Estimated by a model fitted to DFT

At the ML-HSE06 level, Mg_Al-Sn_Al in wurtzite AlN shows a complex binding energy (positive means attraction) for neutral defects of 4.58 eV.

According to ML-HSE06, Cd_Ce-Na_i in ceria (CeO2) has a complex binding energy (positive means attraction) for Cd_Ce (q = +1) + Na_i (q = +1) ⇌ (Cd_Ce–Na_i) (q = +2) of 0.45 eV.

At the ML-HSE06 level, Au_Ge-In_Ge in diamond-cubic Ge (Fd-3m) shows a complex binding energy (positive means attraction) for neutral defects of 0.81 eV.

According to ML-estimated HSE06, C_N-Li_Si in β-Si3N4 (P63/m) has a complex binding energy (positive means attraction) for neutral defects of 2.91 eV.

At the ML-HSE06 level, the complex formed by an O vacancy and vanadium in an interstitial position in orthorhombic Si2N2O (Cmc21) shows a complex binding energy (positive means attraction) for V_O (q = 0) + vanadium_i (q = -1) ⇌ (V_O–vanadium_i) (q = -1) of 2.48 eV.

According to ML-estimated HSE06, S_P-O_i in zinc-blende InP (F-43m) has a complex binding energy (positive means attraction) for S_P (q = +1) + O_i (q = 0) ⇌ (S_P–O_i) (q = +1) of 0.14 eV.

At the ML-predicted HSE06 level, Cd_La-W_La in hexagonal La2O3 (P-3m1) shows a complex binding energy (positive means attraction) for neutral defects of 3.88 eV.

According to surrogate HSE06, Cl_i-N_i in monoclinic ZrO2 (P21/c) has a complex binding energy (positive means attraction) for Fermi energy at mid-gap of 1.05 eV.

At the ML-estimated HSE06 level, Ga_Al-Na_i in α-Al2O3 (R-3c) shows a complex binding energy (positive means attraction) for neutral defects of 1.09 eV.

According to estimated HSE06, W_Sn-Be_i in alpha-SnO (P4/nmm) has a complex binding energy (positive means attraction) for W_Sn (q = 0) + Be_i (q = +2) ⇌ (W_Sn–Be_i) (q = +2) of 0.35 eV.

According to ML-estimated HSE06, Al_Ti-Co_i in rutile (TiO2) has a complex binding energy (positive means attraction) for Al_Ti (q = 0) + Co_i (q = +3) ⇌ (Al_Ti–Co_i) (q = +3) of 0.51 eV.

According to ML-HSE06, Ba_Zn-Zn_i in zincite (ZnO) has a complex binding energy (positive means attraction) for neutral defects of 0.39 eV.

According to ML-predicted HSE06, Mg_Ga-Ti_Ga in zinc-blende GaP has a complex binding energy (positive means attraction) for neutral defects of 1.43 eV.

According to ML-estimated HSE06, F_Te-Ti_Zn in cubic ZnTe (zinc telluride) (F-43m) has a complex binding energy (positive means attraction) for neutral defects of 0.67 eV.

At the estimated HSE06 level, Ca on Ga's site next to Ga on As's site in zinc-blende GaAs (F-43m) shows a complex binding energy (positive means attraction) for Fermi energy at the conduction band edge of -0.91 eV.

At the ML-predicted HSE06 level, In_Hf-Si_O in monoclinic HfO2 (P21/c) shows a complex binding energy (positive means attraction) for In_Hf (q = -1) + Si_O (q = +4) ⇌ (In_Hf–Si_O) (q = +3) of 1.78 eV.

At the ML-estimated HSE06 level, S_O-Fe_i in wurtzite BeO (P63mc) shows a complex binding energy (positive means attraction) for Fermi energy at mid-gap of 0.49 eV.

According to estimated HSE06, Mg_In-Nb_Ga in monoclinic InGaZnO4 (indium gallium zinc oxide) (P2/m) (ordered arrangement of the alloy atoms) has a complex binding energy (positive means attraction) for neutral defects of 3.21 eV.

According to ML-predicted HSE06, Br_Se-Ga_Zn in sphalerite ZnSe has a complex binding energy (positive means attraction) for Br_Se (q = +1) + Ga_Zn (q = +1) ⇌ (Br_Se–Ga_Zn) (q = +2) of -0.42 eV.

According to ML-estimated HSE06, Li_B-N_B in h-BN (P63/mmc) has a complex binding energy (positive means attraction) for Li_B (q = -1) + N_B (q = 0) ⇌ (Li_B–N_B) (q = -1) of 2.7 eV.

At the ML-estimated HSE06 level, V_In-Cu_i in bixbyite In2O3 (Ia-3) shows a complex binding energy (positive means attraction) for neutral defects of 3.83 eV.

According to surrogate HSE06, Bi on C's site next to interstitial H in C (Fd-3m) has a complex binding energy (positive means attraction) for Bi_C (q = -1) + H_i (q = 0) ⇌ (Bi_C–H_i) (q = -1) of 0.9 eV.

According to surrogate HSE06, Mn_i-N_i in tetragonal TiSrO3 has a complex binding energy (positive means attraction) for Mn_i (q = +4) + N_i (q = +3) ⇌ (Mn_i–N_i) (q = +7) of -0.39 eV.

At the ML-predicted HSE06 level, Zr_Cu-N_i in cubic Cu2O (copper oxide) (Pn-3m) shows a complex binding energy (positive means attraction) for Zr_Cu (q = +1) + N_i (q = 0) ⇌ (Zr_Cu–N_i) (q = +1) of 0.72 eV.